{"formula": "NiLaS2", "sg": "Pnma", "case": "(001) surface", "xc": "ML-r²SCAN", "surface energy [J m⁻²]": 0.6}
{"formula": "Y3Zr2Sn2C2N2(10-17)", "sg": "R-3m", "xc": "ML-r²SCAN", "surface energy [J m⁻²]": 1.3}
{"formula": "Mg2HgZnS4(120)", "sg": "Pmn21", "xc": "ML-r²SCAN", "surface energy [J m⁻²]": 0.5}
{"formula": "La3Hf4N7(10-11)", "sg": "R3", "xc": "ML-r²SCAN", "surface energy [J m⁻²]": 1.4}
{"formula": "Be6SbP3", "sg": "Ia-3", "case": "(110) surface", "xc": "ML-r2SCAN+rVV10", "surface energy [J m⁻²]": 0.7}
{"formula": "Ho2(SeO3)3(001)", "sg": "P-1", "xc": "ML-r²SCAN", "surface energy [J m⁻²]": 0.4}
{"formula": "Ca6Zr4U2Mo3N14(001)", "sg": "C2/m", "xc": "ML-r²SCAN", "surface energy [J m⁻²]": 1.3}
{"formula": "Li7SbS2(100)", "sg": "Imm2", "xc": "ML-r2SCAN+rVV10", "surface energy [J m⁻²]": 0.6}
{"formula": "BaNd2S4(100)", "sg": "I-42d", "xc": "ML-r2SCAN+rVV10", "surface energy [J m⁻²]": 0.8}
{"formula": "LiSc36Sn3P15C24(010)", "sg": "Cm", "xc": "ML-r²SCAN", "surface energy [J m⁻²]": 1.4}
{"formula": "ZnHfO3(0001)", "sg": "R-3", "xc": "ML-r²SCAN", "surface energy [J m⁻²]": 0.6}
{"formula": "Nb2MnRu", "sg": "P4/mmm", "case": "(110) surface", "xc": "ML-r²SCAN", "surface energy [J m⁻²]": 2.3}